Ag$_{3}$SnF$_{7}$ (No. 8)
functional: ML-r2SCAN
hole mass: 13.1 m_e

C$_{4}$H$_{8}$CaN$_{2}$O$_{8}$Mo (No. 2)
functional: ML-r2SCAN+rVV10
hole mass: 14.6 m_e

CuSiO$_{3}$ (No. 11)
functional: ML-r2SCAN+U
hole mass: 7.3 m_e

Zn$_{3}$Fe$_{2}$Co$_{4}$Br$_{16}$Cl$_{8}$ (No. 12)
functional: ML-r2SCAN+U+rVV10
hole mass: 3.4 m_e

NiCoGa4S8 (F-43m)
functional: ML-r2SCAN
hole mass: 2.18 m_e

Y$_{2}$NBr$_{3}$ (No. 12)
functional: ML-r2SCAN+rVV10
hole mass: 2.55 m_e

Cs$_{3}$BiF$_{6}$ (No. 14)
functional: ML-r2SCAN
hole mass: 4.4 m_e

LiPb2IO6 (C2/m)
functional: ML-r2SCAN
hole mass: 1.85 m_e

NdZnPO (No. 166)
functional: ML-r2SCAN
hole mass: 0.54 m_e

C$_{2}$H$_{6}$N$_{4}$NaZn$_{4}$P (No. 9)
functional: ML-r2SCAN+rVV10
hole mass: 2.13 m_e

K$_{7}$Mg$_{2}$Te$_{3}$Se$_{3}$ (No. 12)
functional: ML-r2SCAN+rVV10
hole mass: 2.98 m_e

K2RuCl2Br4 (C2/m)
functional: ML-r2SCAN
hole mass: 3.3 m_e